RbTe5ThV in Pmma; ML-r2SCAN; formation energy from the elements: -1.0 eV/atom
a-NbYON (32.4 at.% Nb, 2.4 at.% Y, 26.1 at.% O and 39.1 at.% N); ML-r2SCAN with HSE06's shift (remark: a learned potential made the glass; this method failed a lab check); estimated Tauc band gap: 2.8 eV
In5Ni2Y in R3m; ML-r2SCAN; bulk resistivity at room temperature: 18 micro-ohm cm
Ga2PSb in I-42d, P and Sb on each other's sites, charge: 0; ML-r2SCAN+rVV10; site-exchange energy for two neighboring atoms: 0.0 eV
Ti4P3/4H-SiC (000-1) interface; ML-r2SCAN with HSE06 band edges (remark: this method failed a lab check); E_c − E_F at the interface: 1.2 eV
TaS2 in P4/nmm, (111) surface; ML-r2SCAN+rVV10; work function Φ: 5.5 eV
O8Ra3Sb2 in R-3m; ML-HSE06; estimated bandgap: 4.4 eV
monolayer GaS on VSe2; ML-r2SCAN+rVV10 with HSE06 band edges (remark: this method failed a lab check); E_c − E_F at the interface: 1.6 eV
GaGe3Pt4Y2 in P-4m2; ML-r2SCAN; formation energy from the elements: -1.0 eV/atom
In0.625Al0.1875Ga0.1875As/Hg0.0625Zn0.125Cd0.8125Se interface on GaSb(001); ML-HSE06 + spin-orbit coupling (remark: this method failed a lab check); conduction band step from In0.625Al0.1875Ga0.1875As to Hg0.0625Zn0.125Cd0.8125Se: 0.0 eV
Al15Ga5O48Sc12 in P-42_1m; ML-HSE06+D3; estimated bandgap: 5.9 eV
InO6TeTl in P-31c; ML-r2SCAN; average LTC at 300 K excluding isotope scattering, from r2SCAN Boltzmann transport calculations: 7 W/mK